Estimates, from a fitted model

# ML-estimated band gap [electron-volts]; ML-estimated shear modulus [GPa]; ML-estimated bulk modulus [GPa]; ML-estimated Debye temperature [K]
Ce1 O4 Ti1 | 2.91 72 190 480
Nd2MnZnO6 (P21/c) | 2.07 68 168 420
Pr2 Sn2 Te7 | 0.28 18.6 39.2 170
P2S3 (P21/c) | 3.13 11.3 14.3 230
CuGa0.97In0.03Se2 | 1.64 29.1 66 260
Bi4 Ge1 O7 | 2.86 35.5 76 260
Cs1 Nb1 S3 | 1.28 12.0 21.8 180
Mo1 O7 Zn4 | 3.39 35.3 103 370
N2 Sr3 (No. 206) | 1.02 26.7 61 290
Na3Ge5P6 | 1.81 21.8 37.1 310
Rh0.98Ir0.02I3 | 1.13 12.3 20.4 140
Ag2 Fe1 Se4 Sn1 | 1.02 14.7 48.0 180
Cd0.18Ca0.82O | 4.79 71 118 540
As1 Bi1 S1 Zn1 | 0.67 21.1 50.0 200
Mg3Sb1.88As0.12 | 0.82 16.0 39.8 230
Bi2 Mg1 S4 | 1.22 20.2 41.3 210